ML estimates for materials that may not exist (not first-principles results)

## monoclinic In2O7Zn4 (P21/c), point defect V_O^{0}, oxygen-rich environment
ML-r2SCAN meta-GGA results
formation energy E_f: 3.6 eV

## monoclinic B3KO9Zn4 (P2/c), point defect V_B^{0}, boron-rich environment
ML-r2SCAN meta-GGA results
formation energy E_f: 9.2 eV

## tetragonal HfMnO6Pb2 (P4mm), point defect V_O^{0}, oxygen-rich environment
ML-r²SCAN+U results
formation energy E_f: 3.2 eV

## rhombohedral Gd6O12Te (R-3), point defect V_O^{0}, oxygen-rich environment
ML-r2SCAN meta-GGA results
formation energy E_f: 3.4 eV

## Al3Ge3INa4O12 sodalite, point defect V_Na^{0}, sodium-rich environment
ML-r2SCAN meta-GGA results
formation energy E_f: 5.0 eV

## FeRh2Cd (Cmme), neutral Rh vacancy, Rh-rich
ML-r2SCAN meta-GGA results
formation energy E_f: 1.2 eV

## monoclinic Cu5Ge2S7 (Cc), point defect V_S^{0}, sulfur-rich environment
ML-r2SCAN meta-GGA results
formation energy E_f: 1.6 eV

## hexagonal Cu14In3Lu3Y2 (P63mc), point defect V_Cu^{0}, copper-rich environment
ML-r2SCAN meta-GGA results
formation energy E_f: 0.8 eV

## orthorhombic Cu7Zn (Pmmm), point defect V_Cu^{0}, copper-rich environment
ML-r2SCAN meta-GGA results
formation energy E_f: 0.9 eV

## monoclinic Pb2Rb3Se6U (C2/m), point defect V_Se^{0}, selenium-rich environment
ML-r²SCAN+rVV10 results
formation energy E_f: 2.6 eV

## orthorhombic Ga3Nb2Zn3 (Pmmm), point defect V_Nb^{0}, niobium-rich environment
ML-r2SCAN meta-GGA results
formation energy E_f: 1.5 eV

## tetragonal AlCoZr4 (P4/mcc), point defect V_Co^{0}, cobalt-rich environment
ML-DFT-LDA results
formation energy E_f: 1.8 eV

## monoclinic germanium ditelluride (P21/c), point defect V_Te^{0}, tellurium-rich environment
ML-r2SCAN meta-GGA results
formation energy E_f: 0.8 eV

## rhombohedral Ag6Zn (R-3m), point defect V_Zn^{0}, zinc-rich environment
ML-r2SCAN meta-GGA results
formation energy E_f: 0.9 eV

## hexagonal AlGa12La2Zn8 (P6/mmm), point defect V_Ga^{0}, gallium-rich environment
ML-r2SCAN meta-GGA results
formation energy E_f: -0.1 eV

## monoclinic CuLiTe2 (P21/c), point defect V_Cu^{0}, copper-rich environment
ML-r²SCAN+rVV10 results
formation energy E_f: 0.4 eV

## orthorhombic CuIr3 (Cmce), point defect V_Cu^{0}, copper-rich environment
ML-r2SCAN meta-GGA results
formation energy E_f: 1.3 eV

## rhombohedral O3ScY (R3c), point defect V_O^{0}, oxygen-rich environment
ML-r2SCAN meta-GGA results
formation energy E_f: 7.1 eV

## Ga2TeS2 (I41md), neutral S vacancy, S-rich
ML-r²SCAN+rVV10 results
formation energy E_f: 2.7 eV

## monoclinic Cr3LaMo2 (Pm), point defect V_Cr^{0}, chromium-rich environment
ML-r2SCAN meta-GGA results
formation energy E_f: 1.3 eV

## rhombohedral Hf3NbP4 (R-3m), point defect V_Nb^{0}, niobium-rich environment
ML-r2SCAN meta-GGA results
formation energy E_f: 1.4 eV

## MnFeAl2 (Cmmm), neutral Al vacancy, Al-rich
ML-r2SCAN meta-GGA results
formation energy E_f: 2.2 eV

## orthorhombic CuP6Se2Te6YZn15 (Cmcm), point defect V_Zn^{0}, zinc-rich environment
ML-r²SCAN+rVV10 results
formation energy E_f: 0.6 eV

## monoclinic LaO6SrTaV (Pc), point defect Vac_O^{0}, oxygen-rich environment
ML-r²SCAN+U results
formation energy E_f: 6.6 eV

## monoclinic Mo8V3 (C2/m), point defect Vac_V^{0}, vanadium-rich environment
ML-r2SCAN meta-GGA results
formation energy E_f: 3.4 eV

## tetragonal Ru8Sc (I4/mmm), point defect V_Ru^{0}, ruthenium-rich environment
ML-DFT (PBEsol) results
formation energy E_f: 1.8 eV

## orthorhombic CoP4Y (Immm), point defect V_Co^{0}, cobalt-rich environment
ML-r2SCAN meta-GGA results
formation energy E_f: 2.5 eV

## SrGdAgS3 (C2/m), neutral Gd vacancy, Gd-rich
ML-r2SCAN meta-GGA results
formation energy E_f: 7.8 eV

## hexagonal CoCuNi (P63/mmc), point defect V_Ni^{0}, nickel-rich environment
ML-r2SCAN meta-GGA results
formation energy E_f: 1.3 eV

## CsAuCu3 (Cmcm), neutral Cu vacancy, Cu-rich
ML-r2SCAN meta-GGA results
formation energy E_f: 0.3 eV

## rhombohedral AsLa3Te3 (R3c), point defect V_Te^{0}, tellurium-rich environment
ML-r²SCAN+rVV10 results
formation energy E_f: 3.8 eV

## orthorhombic BiCa2Rh2 (Immm), point defect V_Ca^{0}, calcium-rich environment
ML-r2SCAN meta-GGA results
formation energy E_f: 2.6 eV